Estimates, from a fitted model

# ML-estimated Debye temperature [kelvins]; ML-estimated linear thermal expansion coefficient [10⁻⁶/K]; ML-estimated volume per atom [Å³/atom]; ML-estimated shear modulus μ [GPa]
YCdRh: 230, 13, 20.6, 32.4
YTi₂Ru₃ intermetallic: 360, 8, 16.26, 72
Mg(CrGa)₆ intermetallic: 410, 14, 14.55, 65
CsI₀.₉Cl₀.₁: 130, 49, 46.7, 7.1
CeCo₄As₁₂ (cerium cobalt arsenide): 410, 10, 17.05, 83
RbOs₂O₅.₉Se₀.₁: 300, 7.2, 14.38, 64
Au₃InSr intermetallic: 150, 17, 22.0, 21.9
HfMg₂ intermetallic: 280, 14, 22.1, 37.8
CdBi₃ intermetallic: 99, 20, 30.3, 10.0
Mn₃PMo: 430, 13, 12.71, 91
Zr0.6825Hf0.2275S2: 260, 12, 22.5, 25.1
Zr₁.₆₄Ni₂Sn₁.₃₆ intermetallic: 350, 11, 16.94, 68
Ti₁₂Cd₂NiSn₁₁ intermetallic: 340, 12, 19.30, 60
orthorhombic C₀.₉N₀.₁RhBi₃ (Cmmm, orthorhombic): 150, 13, 22.9, 22.3
CsTiCuTe₃ (cesium titanium copper telluride): 160, 25, 30.4, 15.0
Pr₀.₆₃Sm₀.₂₇Fe₄Sb₁₂ (praseodymium samarium iron antimonide): 300, 13, 22.4, 55
Ce₂Ge₂Pb: 210, 15, 25.6, 35.1
La₃ZrAs₅ (lanthanum zirconium arsenide): 270, 13, 23.9, 44.2
Y₂V₄Al₃C₃ (yttrium vanadium aluminum carbide): 560, 9, 14.20, 95
Pr₀.₉₄Eu₀.₀₆Ni₀.₇₉Bi₁.₉₈ intermetallic: 190, 15, 25.7, 29.5
tetragonal GaAg₂SbTe₄ (I4̄, tetragonal): 150, 13, 30.0, 13.6
Sn₀.₆Te₀.₉Pb₀.₄Se₀.₁: 190, 21, 31.9, 22.9
ErTa₃Si₂Rh₃: 330, 8, 15.98, 97
Zr₂V₂N₃ (zirconium vanadium nitride): 570, 8, 11.46, 126
LiSb₂AgZn₂: 230, 18, 21.0, 26.1
HfV₂Al₄ intermetallic: 510, 10, 15.69, 93
NiGeS: 430, 12, 14.98, 65
LaSrAsO: 280, 13, 24.0, 35.9
PNbS₂: 370, 10, 17.77, 47.7
P₀.₈₅As₀.₁₅: 290, 9, 19.90, 22.1
trigonal SrRb₂SiSe₄ (P3₁, trigonal): 170, 26, 31.6, 11.0
Cs₂As₂H₂O₇: 210, 26, 17.15, 11.5